ML-HSE06 hybrid DFT predicts that a H_i center in ZnB2Se4 (space group Cccm, No. 66) (remark: further charges may be stable) has a transition level above valence band (+1/0) of 1.00 eV.
ML-r2SCAN with HSE06 band edges predicts that a F_S center in sodium sulfide Na2S (space group Fm-3m, No. 225) (remark: further charges may be stable) has a transition level above valence band (+1/0) of 2.96 eV.
ML-HSE06 hybrid DFT predicts that a Zr_La center in lanthanum bismuth telluride LaBi3Te6 (space group P2_1/m, No. 11) (remark: further charges may be stable) has a transition level above valence band (+1/0) of 0.94 eV.
ML-DD-RSH-CAM predicts that a Te_As center in zinc arsenide ZnAs2 (space group P4_32_12, No. 96) (remark: further charges may be stable) has a transition level above valence band (+1/0) of 1.44 eV.
ML-r2SCAN with HSE06 band edges gives a Se_Sb center in CdSbS2Cl (space group Pnma, No. 62) (remark: further charges may be stable) a transition level above valence band (+1/0) of 1.18 eV.
ML-HSE06 hybrid DFT predicts that a Se_O center in Sc3ONSe2 (space group C2/m, No. 12) (remark: further charges may be stable) has a transition level above valence band (+1/0) of 0.32 eV.
ML-DD-RSH-CAM gives a Se_Hg center in mercury cadmium selenide HgCd2Se3 (space group Cc, No. 9) (remark: further charges may be stable) a transition level above valence band (+1/0) of 0.54 eV.
ML-HSE06 hybrid DFT gives H on S's site in Cu2InAlS4 (space group I-42m) (remark: further charges may be stable) a transition level above valence band (+1/0) of 0.94 eV.
ML-r2SCAN with HSE06 band edges predicts that a N_O center in takedaite (Ca3(BO3)2) (remark: further charges may be stable) has a transition level above valence band (+1/0) of 0.73 eV.
ML-r2SCAN with HSE06 band edges gives Si vacancy in SrAlSiO4F (space group C2/c) (remark: further charges may be stable) a transition level above valence band (+1/0) of 2.26 eV.
ML-DD-RSH-CAM gives a F_S center in tin sulfide SnS (space group Pnma, No. 62) (remark: further charges may be stable) a transition level above valence band (+1/0) of 1.15 eV.
ML-DD-RSH-CAM gives a Hf_Ba center in barium hafnium oxide Ba2HfO4 (space group I4/mmm, No. 139) (remark: further charges may be stable) a transition level above valence band (+1/0) of 5.38 eV.
ML-DD-RSH-CAM predicts that a N_O center in paralaurionite (Pb(OH)Cl) (remark: further charges may be stable) has a transition level above valence band (+1/0) of 1.66 eV.
ML-HSE06 hybrid DFT gives a Sb_Ga center in GaSbO4 (space group P2_1/c, No. 14) (remark: further charges may be stable) a transition level above valence band (+1/0) of 3.04 eV.
ML-r2SCAN with HSE06 band edges gives F on O's site in Ca4Nb2O9 (space group P21/c) (remark: further charges may be stable) a transition level above valence band (+1/0) of 4.34 eV.
ML-HSE06 hybrid DFT gives a Cl_S center in molybdenum sulfide MoS2 (space group P6_3/mmc, No. 194) (remark: further charges may be stable) a transition level above valence band (+1/0) of 0.95 eV.
ML-r2SCAN+rVV10 with HSE06 band edges gives a Ga_O center in silver gallium oxide AgGa5O8 (space group P-42m, No. 111) (remark: further charges may be stable) a transition level above valence band (+1/0) of 1.77 eV.
ML-HSE06 hybrid DFT predicts that a Gd_Hg center in mercury cadmium zinc sulfide Hg2CdZnS4 (space group I-42m, No. 121) (remark: further charges may be stable; 4f levels left out) has a transition level above valence band (+1/0) of 1.36 eV.
ML-HSE06 hybrid DFT predicts that interstitial La in La5GaTi4O17 (space group Pnnm) (remark: further charges may be stable) has a transition level above valence band (+1/0) of 3.97 eV.
ML-HSE06 hybrid DFT predicts that a Ga_In center in ordered In0.2Al0.8Sb (space group Imm2, No. 44) (remark: further charges may be stable) has a transition level above valence band (+1/0) of 0.01 eV.
ML-HSE06 hybrid DFT gives a H_i center in cadmium calcium oxide CdCaO2 (space group Pna2_1, No. 33) (remark: further charges may be stable) a transition level above valence band (+1/0) of 2.82 eV.
ML-HSE06 hybrid DFT gives Te on Zn's site in Cd3ZnTe4 (space group P-43m) (remark: further charges may be stable) a transition level above valence band (+1/0) of 0.46 eV.
ML-r2SCAN with HSE06 band edges predicts that a N_O center in Ag2S2O7 (space group C2/c, No. 15) (remark: further charges may be stable) has a transition level above valence band (+1/0) of 0.48 eV.
ML-r2SCAN+rVV10 with HSE06 band edges predicts that a Sr_Ag center in AgCuZnSnTe4 (space group I-4, No. 82) (remark: further charges may be stable) has a transition level above valence band (+1/0) of 0.41 eV.
ML-DD-RSH-CAM predicts that a Sb_Sn center in strontium tin oxide SrSnO3 (space group I4/mcm, No. 140) (remark: further charges may be stable) has a transition level above valence band (+1/0) of 4.84 eV.
ML-r2SCAN+rVV10 with HSE06 band edges predicts that an Al_Mn center in BaMn2AsP (space group I4mm, No. 107) (remark: further charges may be stable) has a transition level above valence band (+1/0) of 1.02 eV.
ML-r2SCAN with HSE06 band edges gives Al vacancy in BaAl4O7 (space group C2/c) (remark: further charges may be stable) a transition level above valence band (+1/0) of 0.73 eV.
ML-r2SCAN with HSE06 band edges predicts that Ga on Mn's site in Ba2Mn(PO4)2 (space group P21/c) (remark: further charges may be stable) has a transition level above valence band (+1/0) of 3.11 eV.
ML-HSE06 hybrid DFT predicts that an As_i center in TlAsS2 (space group P-1, No. 2) (remark: further charges may be stable) has a transition level above valence band (+1/0) of 1.21 eV.
ML-HSE06 hybrid DFT predicts that a P_Ge center in Ag2CdGeTe3Se (space group Cm, No. 8) (remark: further charges may be stable) has a transition level above valence band (+1/0) of 0.61 eV.
ML-r2SCAN+rVV10 with HSE06 band edges gives a Va_Mg center in MgSi2Se5 (space group I-42d, No. 122) (remark: further charges may be stable) a transition level above valence band (+1/0) of 0.38 eV.
ML-r2SCAN with HSE06 band edges gives As on Si's site in CdZnSi2P4 (space group I-4) (remark: further charges may be stable) a transition level above valence band (+1/0) of 1.60 eV.